Task: estimate the ML-r²SCAN+U+rVV10 result for monoclinic V<sub>3</sub>SBr<sub>4</sub>Cl<sub>3</sub> [Cm].
Answer: average electron effective mass 10 m₀

Q: What does ML-r2SCAN give for rhombohedral NaCs<sub>2</sub>IrF<sub>6</sub> [R3m]?
A: The average electron effective mass is 4 m₀.

Task: estimate the ML model of the study of a defect (r²SCAN, against HSE06's band edges, with one trapped carrier's self-interaction removed) result for Al on Hf's site in Sr2HfO4 [P42/ncm] (remark: further charges may be stable).
Answer: energy of formation of the defect with the Fermi energy at the gap centre, in the growth limit that favours it 0.1 eV

Q: What does ML-HSE06 give for trigonal ScIn<sub>3</sub>N<sub>4</sub> [P3m1]?
A: The predicted bandgap energy is 1.4 eV.

Task: estimate the ML-HSE06+SOC result for the Si<sub>1−x</sub>Ge<sub>x</sub> (x = 0.1875)–Si<sub>1−x</sub>Ge<sub>x</sub> (x = 0.96875) heterointerface on a (001) Al<sub>0.625</sub>Ga<sub>0.375</sub>As substrate (remark: this method failed a lab check).
Answer: conduction-band edge of Si<sub>0.03125</sub>Ge<sub>0.96875</sub> above that of Si<sub>0.8125</sub>Ge<sub>0.1875</sub> 0.6 eV

Q: What does ML-r²SCAN+rVV10 give for rhombohedral SrIn<sub>3</sub>Se<sub>4</sub> [R-3m]?
A: The predicted bandgap energy is 0.0 eV.

Q: What does ML-r2SCAN give for amorphous Co72Zn22C6 (remark: a learned potential made the glass)?
A: The density (d) is 8.5 g/cm3.

Q: What does ML-r2SCAN give for GaSb(001) covered by Ga?
A: The interfacial energy is 0.6 J m-2.